Output of a DFT surrogate for possibly hypothetical materials (not first-principles results):

Crystal, Space group, Method, Mean interband ε″ (800–2500 nm)
Mg₆NiRh₂, "P4₂/mnm, No. 136", ML-r²SCAN, 34.3
BaSr2GaPt, P4/mmm, ML-r²SCAN, 20.9
Zr₆NiBi₂, "P6̄2m, No. 189", ML-r²SCAN, 31.2
MnNiAg₆, "I4/mmm, No. 139", ML-r²SCAN, 26.9
Ti₇Ta₈VC₁₆, "P1̄, No. 2", ML-r²SCAN, 21.5
BaSr₄YGaAu₃, "P1, No. 1", ML-r²SCAN+rVV10, 31.6
Zr₅Al₃P, "P6₃/mcm, No. 193", ML-r²SCAN, 31.7
PtTe₆Al₆, "Immm, No. 71", ML-r²SCAN, 5.5
Sc4In7Ag2GePt5, Pbam, ML-r²SCAN, 37.6
Y₂Zn₄GaAl₃, "P4̄m2, No. 115", ML-r²SCAN, 26.7
HfZrAg, P4/mmm, ML-r²SCAN, 35.2
La₂PtZnP₂O₂, "P4̄m2, No. 115", ML-r²SCAN, 5.2
CaCrNi₆, "P4/mmm, No. 123", ML-r²SCAN, 50.2
Hf₂Pt₃Ir, "P6̄, No. 174", ML-r²SCAN, 27.3
TaRh₃Pt₂, "P4/mmm, No. 123", ML-r²SCAN, 65.3
Y₂V₃In₄Sb₂As₂, "P3m1, No. 156", ML-r²SCAN, 24.9